* Se-doped Ta at 450 K: ML-DFT (r2SCAN) segregation free energy at grain boundaries (ΔF_seg) -1.68 eV
* Nb-doped Al at 750 K: ML-DFT (r2SCAN) segregation free energy at grain boundaries (ΔF_seg) -0.37 eV